Surrogate-model predictions

orthorhombic RuB2(110) grown on cubic Co2MnGa(110)
functional: ML-predicted r2SCAN+rVV10
work of separation: 4.39 J/m^2